crystal, space group, method, bulk modulus B [GPa]
PdCu₃Zn, No. 12, ML-r2SCAN, 156
LiBiS₂, No. 166, ML-r2SCAN, 45.1